# Predictions of a model fitted to DFT

formula & symmetry & functional & hole effective mass [mₑ] \\
\hline
HgV$_3$O(PO$_4$)$_3$ & No. 11 & ML-r2SCAN+U & 7.1 \\
Co4Rh6S15O45 & P-1 & ML-DFT-r2SCAN & 12.5 \\